Q: What does ML-r²SCAN give for MgNi4Ag (F-43m)?
A: The interband ε2 at 1.5 eV is 23.6.